Surrogate-model predictions

c-Si, substitutional Cl complexed with a vanadium interstitial defect / ML-HSE06 / binding energy (positive if they attract) (Cl_Si(+1) + vanadium_i(+1) → Cl_Si–vanadium_i(+2)) 1.17 eV
quartz (SiO2) in No. 154, Ca incorporated on the Si sublattice complexed with a Cu interstitial defect / estimated HSE06 / binding energy (positive if they attract) (Ca_Si(0) + Cu_i(+1) → Ca_Si–Cu_i(+1)) 2.85 eV
InGaZnO4 in P2/m, Al on Zn's site next to Ga on In's site, an ordered alloy / ML-predicted HSE06 / binding energy (positive if they attract) (Al_Zn(+1) + Ga_In(0) → Al_Zn–Ga_In(+1)) -0.02 eV
4H-SiC in P63mc, Al on Si's site next to interstitial N / ML-HSE06 / binding energy (positive if they attract) (Al_Si(-1) + N_i(+1) → Al_Si–N_i(0)) 1.03 eV
wurtzite GaN in No. 186, Hf incorporated on the Ga sublattice complexed with a F interstitial defect / estimated HSE06 / binding energy (positive if they attract) (Hf_Ga(+1) + F_i(-1) → Hf_Ga–F_i(0)) 1.03 eV
baddeleyite (ZrO2), P incorporated on the O sublattice complexed with a missing O atom / surrogate HSE06 / binding energy (positive if they attract) (Fermi level at the conduction band's bottom) 0.19 eV
monoclinic HfO2 in No. 14, C incorporated on the O sublattice complexed with a Cr interstitial defect / ML-predicted HSE06 / binding energy (positive if they attract) (C_O(+1) + Cr_i(+1) → C_O–Cr_i(+2)) 1.93 eV
zinc-blende GaAs, As-on-Ga antisite defect complexed with Cd incorporated on the Ga sublattice / ML-predicted HSE06 / binding energy (positive if they attract) (between neutral defects) 1.19 eV
HfZrO4 in No. 7, Ta incorporated on the Hf sublattice complexed with W incorporated on the Hf sublattice, ordered alloy structure / surrogate HSE06 / binding energy (positive if they attract) (Ta_Hf(0) + W_Hf(-2) → Ta_Hf–W_Hf(-2)) 0.46 eV
beta-Ga2O3 in No. 12, Mo incorporated on the Ga sublattice complexed with a missing Ga atom / ML-HSE06 / binding energy (positive if they attract) (Mo_Ga(+2) + v_Ga(-2) → Mo_Ga–v_Ga(0)) 2.97 eV
hexagonal La2O3 in No. 164, Fe incorporated on the La sublattice complexed with a native O interstitial / ML-HSE06 / binding energy (positive if they attract) (between neutral defects) 0.25 eV
tetragonal SrTiO3 in No. 140, C incorporated on the Sr sublattice complexed with Zn incorporated on the Sr sublattice / ML-estimated HSE06 / binding energy (positive if they attract) (Fermi level at the host's own trapped hole's level) 0.5 eV